Surrogate-model predictions

estimated HSE06 predicts that a missing Al atom neighboring a Cu dopant on an Al site (V_Al–Cu_Al) in rhombohedral lanthanum aluminate (remark: shallow levels aren't counted) has a transition level above valence band (-3/-4) of 1.68 eV.

surrogate HSE06 gives a Nb dopant on a Sr site neighboring a Mn dopant on a Sr site (Nb_Sr–Mn_Sr) in tetragonal strontium titanate [I4/mcm, tetragonal] (remark: shallow levels aren't counted) a transition level above valence band (+1/0) of 2.91 eV.

surrogate HSE06 predicts that B on N's site next to Li on B's site in h-BN [P63/mmc] (remark: shallow levels aren't counted) has a transition level above valence band (0/-1) of 3.28 eV.

ML-estimated HSE06 predicts that O on Mg's site next to Sn on Mg's site in MgO [Fm-3m] (remark: shallow levels aren't counted) has a transition level above valence band (+3/+2) of 1.9 eV.

estimated HSE06 gives the Mn interstitial neighboring a Li dopant on a Zr site (Mn_i–Li_Zr) in monoclinic zirconia [P21/c, monoclinic] (remark: shallow levels aren't counted) a transition level above valence band (-1/-2) of 3.56 eV.

estimated HSE06 gives Al on Hf's site next to Lu on Hf's site in HfO2 [Pca21] (remark: shallow levels aren't counted) a transition level above valence band (+2/+1) of 0.39 eV.

estimated HSE06 gives the vanadium interstitial neighboring a Be dopant on an Al site in wurtzite aluminum nitride [P63mc, hexagonal] (remark: shallow levels aren't counted) a transition level above valence band (0/-1) of 5.01 eV.

estimated HSE06 predicts that a missing Be atom neighboring a Mo dopant on a Be site (V_Be–Mo_Be) in wurtzite beryllium oxide [P63mc, hexagonal] (remark: shallow levels aren't counted) has a transition level above valence band (+1/0) of 1.23 eV.

ML-estimated HSE06 gives F on As's site next to P on As's site in zinc-blende GaAs [F-43m] (remark: shallow levels aren't counted) a transition level above valence band (0/-2) of 1.29 eV.

ML-predicted HSE06 gives C on S's site next to interstitial Cr in zinc-blende ZnS [F-43m] (remark: shallow levels aren't counted) a transition level above valence band (+2/+1) of 0.23 eV.

ML-HSE06 gives a Hf dopant on a Ga site neighboring an As dopant on an O site (Hf_Ga–As_O) in beta-gallium oxide (remark: shallow levels aren't counted) a transition level above valence band (+6/+4) of 0.81 eV.

ML-estimated HSE06 gives a Se dopant on an O site neighboring a P dopant on an In site (Se_O–P_In) in IGZO [P2/m, monoclinic] (an ordered alloy) (remark: shallow levels aren't counted) a transition level above valence band (+2/0) of 2.68 eV.

estimated HSE06 gives a S dopant on a Sb site neighboring a F dopant on a Sb site (S_Sb–F_Sb) in zincblende gallium antimonide (remark: shallow levels aren't counted) a transition level above valence band (+1/-1) of 0.5 eV.

ML-predicted HSE06 predicts that a Sn dopant on a Ga site neighboring a Hf dopant on a Ga site (Sn_Ga–Hf_Ga) in wurtzite gallium nitride (remark: shallow levels aren't counted) has a transition level above valence band (+1/0) of 3.17 eV.

ML-predicted HSE06 predicts that a C dopant on a Si site neighboring a B dopant on a Si site (C_Si–B_Si) in β-silicon nitride [P63/m, hexagonal] (remark: shallow levels aren't counted) has a transition level above valence band (-1/-2) of 4.54 eV.

surrogate HSE06 gives the Li interstitial neighboring a Ti dopant on a Si site (Li_i–Ti_Si) in 4H-silicon carbide [P63mc, hexagonal] (remark: shallow levels aren't counted) a transition level above valence band (+1/0) of 2.36 eV.